Estimated by a model fitted to DFT

Q: What does ML-HSE06 give for Te substituting for O beside a Ba atom occupying a Hf site in m-HfO2 (remark: shallow levels aren't counted)?
A: The +4/+2 level, VBM-referenced is 1.47 eV.